Approximate values from a learned model for known or invented materials (not simulated directly):

[ML-r²SCAN] Na16Ce9O25(O2) in Cm, (1 1 -1) facet: ionization potential = 4.26 eV
[ML-r²SCAN+rVV10] amorphous Sb39Zn35Ga26 oxide (remark: a learned potential made the glass): Young's modulus = 100 GPa
[ML-r²SCAN] Ti3Bi in Pm-3n, (1 1 1) facet: work function = 3.62 eV
[ML-r²SCAN+rVV10 with HSE06 band edges] TiSi2(111) [Fddd]/RuSi(100) stack (remark: this method failed a lab check): electron barrier = 0.40 eV
[ML-r²SCAN] AgAu in P4/mmm, (1 0 1) facet: work function = 4.79 eV
[ML-r²SCAN] LiCa2As4 in Fddd: energy of formation = -0.87 eV per atom
[ML-r²SCAN+rVV10] ordered NaSn0.5Ge0.5Br3 in R3: predicted band gap = 2.76 eV
[ML-r²SCAN+rVV10] Li3ZrCl7 in Cm: mean electron mass = 4.9 electron masses